Machine-learning estimates, not calculations

{"compound": "YPd3(111) on AcH2(110)", "method": "surrogate r2SCAN+rVV10", "W_sep [J/m²]": 1.83}
{"compound": "Sc2Si2O7(010) on ZnF2(110)", "method": "surrogate r2SCAN+rVV10", "W_sep [J/m²]": 0.96}
{"compound": "Sn(100) on PbF2(111) (fluorite structure)", "method": "surrogate r2SCAN+rVV10", "remark": "this method failed a lab check: a work of adhesion's change between two substrates", "W_sep [J/m²]": 0.44}
{"compound": "P4/mbm Nb3B2(111) on Cmcm YGe(001)", "method": "surrogate r2SCAN+rVV10", "W_sep [J/m²]": 2.83}
{"compound": "Ag(110) on Bi2In4S9(001)", "method": "surrogate r2SCAN+rVV10", "remark": "this method failed a lab check: work of separation", "W_sep [J/m²]": 1.05}
{"compound": "W2C(010) on Nb5N6(10-12)", "method": "surrogate r2SCAN+rVV10", "W_sep [J/m²]": 3.5}
{"compound": "P-62m Pt2Ge(10-10) on Pnma PdGe(111)", "method": "surrogate r2SCAN+rVV10", "W_sep [J/m²]": 2.81}
{"compound": "rhombohedral Al2O3(01-12) on Ba3V2O8(0001)", "method": "surrogate r2SCAN+rVV10", "W_sep [J/m²]": 0.8}
{"compound": "Imm2 Cu2GeTe3(010) on P63/mmc NiAs(10-10)", "method": "surrogate r2SCAN+rVV10", "W_sep [J/m²]": 0.64}
{"compound": "cubic TaN(100) on Ti9Se2(100)", "method": "surrogate r2SCAN+rVV10", "W_sep [J/m²]": 3.81}
{"compound": "Rb2Te(110) on Ba2CaWO6(112)", "method": "surrogate r2SCAN+rVV10", "W_sep [J/m²]": 1.11}
{"compound": "Fd-3m LuIr2(110) on Fm-3m Cu(100)", "method": "surrogate r2SCAN+rVV10", "W_sep [J/m²]": 3.98}